Crystal	Theory	Remark	Conduction band offset ΔE_c (positive if lower in In₀.₅₆₂₅Ga₀.₄₃₇₅As) [eV]
In0.5625Ga0.4375As/Al0.875Ga0.125P0.5625Sb0.4375 on InP(001)	ML-HSE06 with spin–orbit coupling	this method failed a lab check	0.62